1. Ca4NiPt3 (Pmm2, No. 25): ML-r²SCAN colour CIELAB (L*) 74
2. La9Pt4C3N6O6 (P21/m, No. 11): ML-r²SCAN colour CIELAB (L*) 58
3. Pd2PO6 (P42/mnm, No. 136): ML-r²SCAN colour CIELAB (L*) 59
4. Sm3Ga5TaO14 (P321, No. 150): ML-r²SCAN colour CIELAB (L*) 34